These calculated values have been blurred a little, so none is exact

When tantalum interstitial migration in rutile SnO2 (charge state +5) is calculated with approximate r2SCAN meta-GGA (remark: r2SCAN's barrier changed by -0.42 eV from the smaller supercell to the larger, so it may not be converged in the cell's size; The lowest form's or the saddle's largest moves, in the smaller cell and then in HSE06, add up to over 0.8 Å, so HSE06's value is less sure), the migration barrier along [1 0 0] is 1.21 eV.

We ran approximate r2SCAN meta-GGA on Va_Al-mediated Sn_Al diffusion in θ-Al2O3 (charge state -2) (remark: The r2SCAN search in the smaller supercell gave a path whose top lies 0.3 eV above this path's highest saddle in that same cell) and found that its migration barrier along [0 1 0] is 2.74 eV.

We ran approximate r2SCAN meta-GGA on gold interstitial migration in 3C-SiC (charge state +1) and found that its migration barrier for 3D diffusion is 1.74 eV.

When an indium atom occupying a hafnium lattice site complexed with a zirconium atom occupying a hafnium lattice site (InHf–ZrHf) in monoclinic HfO2 (#14) is calculated with approximate HSE06 hybrid DFT, the E_bind for E_F at midgap (energy released on pairing) is 0.05 eV.

We ran approximate HSE06 hybrid DFT on a fluorine atom occupying an oxygen lattice site complexed with a fluorine interstitial defect (F_O–F_i) in alpha-quartz SiO2 (remark: F_i(+1) can rearrange into a lower defect; F_i can rearrange into a lower defect) and found that its E_bind for E_F at the VBM (energy released on pairing) is 0.26 eV.

We ran approximate HSE06 hybrid DFT on iron interstitial migration in wurtzite AlN (charge state 0, unpaired electrons: 2) (remark: 2 of the search's elastic bands or relaxations gave no result, which could hide a lower path) and found that its migration energy barrier E_m parallel to the (0 0 1) plane is 0.94 eV.

When a gallium-on-zinc antisite complexed with a gallium-on-zinc antisite (GaZn–GaZn) in InGaZnO4 (#10) (an ordered alloy) is calculated with approximate HSE06 hybrid DFT, the E_bind for (Ga_Zn-Ga_Zn)⁺² from Ga_Zn⁺¹ + Ga_Zn⁺¹ (energy released on pairing) is -0.47 eV.

When an aluminum atom occupying a gallium lattice site complexed with a vacant gallium site (AlGa–VGa) in wurtzite GaN (#186) is calculated with approximate HSE06 hybrid DFT, the E_bind for (Al_Ga-Va_Ga)⁻² from Al_Ga⁰ + Va_Ga⁻² (energy released on pairing) is 0.52 eV.

When Sr on Zr's site next to Ta on Zr's site in monoclinic ZrO2 (P21/c) is calculated with approximate HSE06 hybrid DFT (remark: the host may rearrange around Sr_Zr(0)), the E_bind for neutral defects (energy released on pairing) is 3.66 eV.

When a substitutional platinum impurity (PtSi) in Si-I is calculated with approximate HSE06 hybrid DFT, the (+1/0) level relative to the valence band maximum is 0.53 eV.

We ran approximate HSE06 hybrid DFT on a substitutional arsenic impurity complexed with a substitutional gallium impurity (AsGe–GaGe) in diamond-cubic Ge (#227) and found that its E_bind for E_F at the CBM (energy released on pairing) is 0.73 eV.

We ran approximate HSE06 hybrid DFT on beryllium interstitial migration in rhombohedral YOF (charge state +2) and found that its migration energy barrier E_m parallel to the (0 0 1) plane is 0.58 eV.

When a nitrogen atom occupying an oxygen lattice site complexed with a vacant yttrium site (NO–VY) in cubic Y2O3 is calculated with approximate HSE06 hybrid DFT, the E_bind for neutral defects (energy released on pairing) is 4.51 eV.

We ran approximate HSE06 hybrid DFT on a fluorine atom occupying an oxygen lattice site complexed with a lanthanum atom occupying a zirconium lattice site (FO–LaZr) in ordered Hf0.5Zr0.5O2 (#7) (an ordered alloy) and found that its (+1/0) level relative to the valence band maximum is 0.28 eV.

When an aluminum atom occupying a titanium lattice site complexed with a lanthanum atom occupying a strontium lattice site (AlTi–LaSr) in antiferrodistortive SrTiO3 is calculated with approximate HSE06 hybrid DFT (remark: sensitive to the host's soft mode; the perfect host can distort, which the reference lacks), the (+2/0) level relative to the valence band maximum is -0.05 eV.

When a titanium atom occupying a magnesium lattice site complexed with a vacant oxygen site (TiMg–VO) in MgO (#225) is calculated with approximate HSE06 hybrid DFT (remark: Ti_Mg–v_O(+4) may not be converged), the (+4/+3) level relative to the valence band maximum is 1.88 eV.

When tungsten interstitial migration in zinc-blende ZnS (charge state 0) is calculated with approximate r2SCAN meta-GGA (remark: The program warned of excitonic_instability at the lowest form or on the highest hop, so an electronic state may not be the lowest; At the highest saddle the closed shell isn't the lowest electronic state; If the spin changes on the way, to 4 unpaired electrons, the barrier in r2SCAN could be as low as 0.61 eV; If the spin changes on the way, to 4 unpaired electrons, the barrier in HSE06 could be as low as 0.64 eV; If the spin changes on the way, to 2 unpaired electrons, the barrier in r2SCAN in the smaller cell could be as low as 0.98 eV), the migration barrier for 3D diffusion is 1.31 eV.

We ran approximate HSE06 hybrid DFT on a beryllium atom occupying a gallium lattice site complexed with an indium atom occupying a gallium lattice site (BeGa–InGa) in β-Ga2O3 (#12) and found that its (+1/0) level relative to the valence band maximum is 0.18 eV.

We ran approximate HSE06 hybrid DFT on interstitial H in rutile TiO2 (P42/mnm) (remark: sensitive to the host's soft mode) and found that its (+1/0) level relative to the valence band maximum is 3.87 eV.

When a vacant oxygen site complexed with a vacant oxygen site (VO–VO) in rhombohedral LaAlO3 (#167) is calculated with approximate HSE06 hybrid DFT, the E_bind for E_F at the CBM (energy released on pairing) is 0.28 eV.

We ran approximate HSE06 hybrid DFT on a tin atom occupying a germanium lattice site complexed with a vacant silicon site (SnGe–VSi) in zinc-blende Si0.5Ge0.5 (#216) (an ordered alloy) (remark: Sn_Ge(0) can rearrange into a lower defect) and found that its E_bind for (Sn_Ge-Va_Si)⁻² from Sn_Ge⁰ + Va_Si⁻² (energy released on pairing) is 0.81 eV.

When As on Ga's site next to Se on As's site in zinc-blende GaAs (F-43m) is calculated with approximate HSE06 hybrid DFT, the E_bind for neutral defects (energy released on pairing) is 0.69 eV.

When a germanium atom occupying a silicon lattice site complexed with an oxygen atom occupying a nitrogen lattice site (GeSi–ON) in beta-Si3N4 is calculated with approximate HSE06 hybrid DFT, the E_bind for E_F at midgap (energy released on pairing) is -0.23 eV.

When N migration by the interstitial mechanism in WSe2 (P63/mmc) (bulk 2H, charge 0, unpaired electrons: 1) is calculated with approximate r2SCAN meta-GGA, the migration energy barrier E_m parallel to the (0 0 1) plane is 2.09 eV.